{"compound": "Sr₆Mg₃V₁₀Ru₃O₃₀", "space_group": "R3m", "method": "ML-DFT-HSE06", "electronic permittivity": 5.19}
{"compound": "BaIn2O4", "space_group": "Pnma", "method": "ML-DFT-HSE06", "electronic permittivity": 4.17}
{"compound": "Ba₂Ni(OH)₆", "space_group": "P4mm", "method": "ML-HSEsol", "electronic permittivity": 2.95}
{"compound": "Ca₆Ge₂N", "space_group": "P2₁/c", "method": "ML-B3LYP", "electronic permittivity": 11.6}
{"compound": "MgCoMnO₄", "space_group": "P2/m", "method": "ML-r²SCAN and r²SCAN+rVV10", "electronic permittivity": 5.45}
{"compound": "SrLaSnSbO₇", "space_group": "Imma", "method": "ML-r²SCAN and HSE06", "electronic permittivity": 3.74}
{"compound": "BaMnTeO6", "space_group": "P312", "method": "ML-r²SCAN+U", "electronic permittivity": 3.95}
{"compound": "RbZnAlO3", "space_group": "Cc", "method": "ML-DFT-r2SCAN", "electronic permittivity by r2SCAN": 2.98}
{"compound": "In₃Ga₅O₁₂", "space_group": "Ia3̄d", "method": "ML-DFT-r2SCAN", "electronic permittivity": 4.13}
{"compound": "CdAl2O4", "space_group": "Pnma", "method": "ML-DFT-r2SCAN", "electronic permittivity": 3.74}
{"compound": "Er₂Al₃Ge₂Sb₃Te₁₀", "space_group": "R3̄m", "method": "ML-DFT-r2SCAN", "electronic permittivity": 13.8}
{"compound": "FeSbSe", "space_group": "P2₁/c", "method": "ML-DFT-HSE06", "electronic permittivity": 20.0}
{"compound": "K₂UO₂F₄", "space_group": "C2/m", "method": "ML-DFT-HSE06", "electronic permittivity": 2.27}
{"compound": "Rb₂TiSnW₂O₈(AsO₄)₂", "space_group": "Pm", "method": "ML-DFT-r2SCAN", "electronic permittivity by r2SCAN": 3.30}
{"compound": "TaAlBSbO₈", "space_group": "P1̄", "method": "ML-DFT-r2SCAN", "electronic permittivity by r2SCAN": 4.17}
{"compound": "GdScGaAlO₆", "space_group": "P2₁", "method": "ML-DFT-HSE06", "electronic permittivity": 3.97}
{"compound": "Zn₃BeSe₄", "space_group": "I4̄2m", "method": "ML-r²SCAN0", "electronic permittivity": 5.75}
{"compound": "Sr2Mg3Sc2B2O11", "space_group": "I-4m2", "method": "ML-DFT-r2SCAN", "electronic permittivity by r2SCAN": 3.44}
{"compound": "Sr₄ScTaO₈", "space_group": "C2/m", "method": "ML-DFT-HSE06", "electronic permittivity": 3.70}
{"compound": "ZnScReO₃N", "space_group": "P4̄m2", "method": "ML-DFT-r2SCAN", "electronic permittivity by r2SCAN": 6.45}
{"compound": "HfAs₂O₇ (hafnium pyroarsenate)", "space_group": "Pa3̄", "method": "ML-DFT-r2SCAN", "electronic permittivity": 2.90}
{"compound": "BaScBS₄", "space_group": "P2₁/m", "method": "ML-HSE06+D3", "electronic permittivity": 5.53}
{"compound": "Na₄Al₃Zr₃O₁₂Cl", "space_group": "P4̄3n", "method": "ML-DFT-r2SCAN", "electronic permittivity": 2.58}
{"compound": "GeNb₂O₅S", "space_group": "Cc", "method": "ML-DFT-r2SCAN", "electronic permittivity": 7.31}